ML-DFT-PBEsol gives tetragonal Fe2LaGe2 (I4/mmm) an intrinsic resistivity at 300 K of 36.7 μΩ-cm.
ML-DFT-r2SCAN predicts that hexagonal AlNiLa (P-62m) has an intrinsic resistivity at 300 K of 76 μΩ-cm.